Approximate values from a learned model for known or invented materials:

[ML-r²SCAN] Mg2Zn8Cd3Ag8Hg3 (P-62m), (22-41) surface: E_vac − E_F = 4.2 eV